Rough figures, taken from calculations and perturbed at random

Compound, Symmetry, System, Theory, Result
wurtzite AlN, P63mc, Hf replacing an Al atom beside C on the N site, approximate HSE06, 0/-1 level relative to the VBM 5.44 eV
quartz-type GeO2, -, "extra, interstitial H atom beside Y substituting for Ge", approximate HSE06, location of ε(+1/0) above the valence band edge 1.41 eV